Estimated by a model fitted to DFT

Calculations on the (F_N + Si_N) complex in wurtzite gallium nitride [No. 186] with ML-estimated hybrid DFT (HSE06) yield an association energy (positive means attraction) for F_N^{×} + Si_N′ → (F_N-Si_N)′ of 0.83 eV. Calculations on the (Be_Al + N_i) complex in zinc-blende aluminum arsenide with ML-estimated hybrid DFT (HSE06) yield an association energy (positive means attraction) for Be_Al′ + N_i^{•} → (Be_Al-N_i)^{×} of 0.94 eV. With ML-estimated hybrid DFT (HSE06), we obtain for the (Al_Si + Be_Si) complex in hafnon (hafnium silicate) an association energy (positive means attraction) for Al_Si^{×} + Be_Si^{×} → (Al_Si-Be_Si)^{×} of 0.98 eV. With ML-estimated hybrid DFT (HSE06), we obtain for the (Cd_Ga + Se_O) complex in monoclinic gallium oxide an association energy (positive means attraction) for Cd_Ga^{•} + Se_O^{••} → (Cd_Ga-Se_O)^{•••} of 2.26 eV. Calculations on the (V_N + Co_i) complex in c-boron nitride with ML-hybrid DFT (HSE06) yield an association energy (positive means attraction) for V_N^{•} + Co_i^{•} → (V_N-Co_i)^{••} of 0.98 eV. Calculations on the (Cr_i + Mn_i) complex in zinc-blende ZnS with ML-hybrid DFT (HSE06) yield an association energy (positive means attraction) for Cr_i^{×} + Mn_i^{×} → (Cr_i-Mn_i)^{×} of 0.83 eV. With ML-predicted hybrid DFT (HSE06), we obtain for F on As's site next to Ti on In's site in CuAu-I ordered InGaAs2 [P-4m2] (an ordered alloy) an association energy (positive means attraction) for F_As^{×} + Ti_In^{•} + 2 e⁻ → (F_As-Ti_In)′ of 0.47 eV. With ML-estimated hybrid DFT (HSE06), we obtain for C on Si's site next to Zn on Si's site in α-quartz SiO2 [P3221] an association energy (positive means attraction) for E_F = E_v + E_g/2 of 0.67 eV. With ML-predicted hybrid DFT (HSE06), we obtain for the (Mg_Si + N_Si) complex in 4H-silicon carbide an association energy (positive means attraction) for p-type limit, E_F = E_v of 0.69 eV. With ML-predicted hybrid DFT (HSE06), we obtain for the (Al_Si + Fe_i) complex in β-silicon nitride an association energy (positive means attraction) for Al_Si^{×} + Fe_i^{••} → (Al_Si-Fe_i)^{••} of 1.5 eV. With ML-estimated hybrid DFT (HSE06), we obtain for the (Al_Ti + C_Ti) complex in tetragonal strontium titanate an association energy (positive means attraction) for Al_Ti′ + C_Ti^{×} → (Al_Ti-C_Ti)′ of 0.15 eV. With estimated hybrid DFT (HSE06), we obtain for the (Ba_Hf + C_O) complex in o-hafnium oxide [No. 29] an association energy (positive means attraction) for Ba_Hf′′ + C_O^{••••••} → (Ba_Hf-C_O)^{••••} of 3.7 eV. Calculations on the (B_In + In_i) complex in cubic indium phosphide [No. 216] with surrogate hybrid DFT (HSE06) yield an association energy (positive means attraction) for p-type limit, E_F = E_v of 0.73 eV. With ML-hybrid DFT (HSE06), we obtain for the (K_i + O_i) complex in carbon [No. 227] an association energy (positive means attraction) for neutral defects of 0.98 eV. Calculations on Mo on Zn's site next to Ti on Zn's site in wurtzite ZnO [P63mc] with surrogate hybrid DFT (HSE06) yield an association energy (positive means attraction) for Mo_Zn^{•} + Ti_Zn^{•} → (Mo_Zn-Ti_Zn)^{••} of -0.22 eV. Calculations on a pair made of an interstitial Cu atom and Zn-site B in zinc-blende ZnSe with ML-hybrid DFT (HSE06) yield an association energy (positive means attraction) for E_F = E_v + E_g/2 of -0.07 eV. Calculations on Ca on Zr's site next to interstitial Mn in monoclinic ZrO2 [P21/c] with ML-hybrid DFT (HSE06) yield an association energy (positive means attraction) for Ca_Zr′′ + Mn_i^{•••} → (Ca_Zr-Mn_i)^{•} of 1.85 eV. Calculations on the (Al_W + V_W) complex in 2H-tungsten disulfide [No. 194] with estimated hybrid DFT (HSE06) yield an association energy (positive means attraction) for Al_W′′ + V_W′ → (Al_W-V_W)′′′ of 0.41 eV. Calculations on a vacancy of O next to interstitial N in ceria (CeO2) [Fm-3m] with ML-hybrid DFT (HSE06) yield an association energy (positive means attraction) for neutral defects of 2.07 eV. Calculations on Ba on Al's site next to Y on Al's site in alpha-Al2O3 [R-3c] with surrogate hybrid DFT (HSE06) yield an association energy (positive means attraction) for neutral defects of 0.41 eV. Calculations on the (C_O + P_Sn) complex in α-tin monoxide [No. 129] with estimated hybrid DFT (HSE06) yield an association energy (positive means attraction) for E_F = E_v + E_g/2 of 1.52 eV. With ML-predicted hybrid DFT (HSE06), we obtain for the (As_Ge + Na_i) complex in germanium-I an association energy (positive means attraction) for As_Ge^{•} + Na_i^{•} → (As_Ge-Na_i)^{••} of -0.32 eV. Calculations on the (F_i + N_i) complex in diamond cubic silicon [No. 227] with ML-predicted hybrid DFT (HSE06) yield an association energy (positive means attraction) for neutral defects of 2.43 eV. Calculations on the (Ba_In + Cd_In) complex in bixbyite indium oxide with ML-predicted hybrid DFT (HSE06) yield an association energy (positive means attraction) for neutral defects of 0.76 eV. Calculations on the (Ag_Hf + Ga_Zr) complex in ordered Hf0.5Zr0.5O2 [No. 7] (ordered alloy) with surrogate hybrid DFT (HSE06) yield an association energy (positive means attraction) for Ag_Hf^{•} + Ga_Zr^{×} → (Ag_Hf-Ga_Zr)^{•} of 0.9 eV. Calculations on the (O_Mg + Cl_i) complex in magnesium oxide [No. 225] with ML-predicted hybrid DFT (HSE06) yield an association energy (positive means attraction) for E_F = E_v + E_g/2 of 2.74 eV. Calculations on the (Cr_i + Li_i) complex in 2H-molybdenum disulfide with surrogate hybrid DFT (HSE06) yield an association energy (positive means attraction) for n-type limit, E_F = E_c of 0.21 eV. With estimated hybrid DFT (HSE06), we obtain for P on In's site next to Sr on In's site in InGaZnO4 [P2/m] (an ordered alloy) an association energy (positive means attraction) for P_In^{••} + Sr_In^{×} → (P_In-Sr_In)^{••} of 0.72 eV. With ML-predicted hybrid DFT (HSE06), we obtain for the (F_N + Fe_i) complex in sinoite (disilicon dinitride oxide) an association energy (positive means attraction) for neutral defects of 1.13 eV. Calculations on Lu on Ga's site next to Se on Sb's site in zinc-blende GaSb [F-43m] with surrogate hybrid DFT (HSE06) yield an association energy (positive means attraction) for E_F = E_v + E_g/2 of 0.36 eV. With ML-hybrid DFT (HSE06), we obtain for the (Mn_Ca + Na_Ca) complex in fluorite calcium fluoride an association energy (positive means attraction) for neutral defects of 2.69 eV. With estimated hybrid DFT (HSE06), we obtain for the (Al_Si + Y_Si) complex in zircon (ZrSiO4) an association energy (positive means attraction) for neutral defects of 0.6 eV.